These calculated values have been blurred a little, so none is exact.

Approximate DFT-HSE06 predicts the E_bind for neutral pair from neutral constituents (isolated defects minus complex) for Te on As's site next to a vacancy of As in zinc-blende GaAs (F-43m) (remark: the host may rearrange around Te_As–v_As(0); Te_As–v_As can rearrange into a lower defect; v_As can rearrange into a lower defect) to be 1.71 eV.
Turning to the complex formed by Cl replacing C and Ga replacing Si (Cl_C–Ga_Si) in 4H-silicon carbide (No. 186), the approximate DFT-HSE06 E_bind for Fermi energy at the valence band edge (isolated defects minus complex) amounts to 2.2 eV.
The conduction-band edge of the second layer above that of the first layer that approximate dielectric-dependent hybrid + SOC assigns to the β-(Al0.75Ga0.25)2O3/β-AlGaO3 heterojunction grown on β-Al0.75Ga1.25O3(010) is about -0.22 eV.
What does approximate r²SCAN (VASP, unrelaxed) give for the bulk-to-site segregation energy of P_Si at the a-Ti0.62(Si,Ge)0.38/Si0.5Ge0.5 contact (sample 1, plane 4, site 1, neighbours: 2 Ge, 2 Si)? about -0.68 eV.
Property: E(2-/-) - E_VBM; system: the complex formed by Ca replacing Ga and N replacing O (Ca_Ga–N_O) in monoclinic gallium oxide; approximate DFT-HSE06 value: about 3.05 eV.
The approximate DFT-r2SCAN number for the impurity segregation energy (interface minus bulk GaAs) of N in place of As at the interface of Al0.25Ga0.75As on GaAs(001) (1.56×10¹⁴ per cm²) is -0.4 eV.
Approximate dielectric-dependent hybrid + SOC predicts the conduction-band edge of the second layer above that of the first layer for β-Al0.75Ga1.25O3/β-Al1.5Ga0.5O3 on β-Al0.75Ga1.25O3(001) to be about 0.71 eV.
The short answer is that the approximate LDA (VASP, on a learned potential's structure) mean segregation energy ΔE_seg per point defect for a Σ7 (123) boundary in tungsten with hydrogen occupying interstitial position 1 is about -1.16 eV.
In the case of 1L-MoSSe (S side down) in contact with Ti(10-10) (remark: the sheet didn't stay whole), the energy per unit area to separate the interface into unrelaxed slabs from approximate r²SCAN+rVV10 is about 4.10 J/m2.
Modelling the complex formed by Al replacing Ga and F replacing O (Al_Ga–F_O) in monoclinic gallium oxide with approximate DFT-r2SCAN, one finds that the lowest obtained energy ΔE_min at 3.53 Å defect spacing and charge +1, measured from the closest-pair configuration is about -0.08 eV.
